Rough figures, taken from calculations and perturbed at random

At the approximate HSE06 level, B on Si's site next to Se on Si's site in diamond cubic Si [Fd-3m] shows a binding energy of the complex (positive means attraction) for B(Si) (q = -1) + Se(Si) (q = +2) ⇌ (B(Si)-Se(Si)) (q = +1) of 0.48 eV.

According to approximate HSE06, the La–In complex (La(Hf)–In(Hf)) in baddeleyite-type hafnium oxide (remark: the host may rearrange around In_Hf–La_Hf(0)) has a binding energy of the complex (positive means attraction) for neutral defects of 2.01 eV.

According to approximate HSE06, the vacancy–N complex (V(C)–N(C)) in 4H-silicon carbide [P6₃mc, no. 186] has a binding energy of the complex (positive means attraction) for N(C) (q = +1) + V(C) (q = -2) ⇌ (N(C)-V(C)) (q = -1) of 1.68 eV.

At the approximate HSE06 level, Be on Ga's site next to In on Ga's site in wurtzite GaN [P63mc] shows a binding energy of the complex (positive means attraction) for Be(Ga) (q = 0) + In(Ga) (q = 0) ⇌ (Be(Ga)-In(Ga)) (q = 0) of -0.44 eV.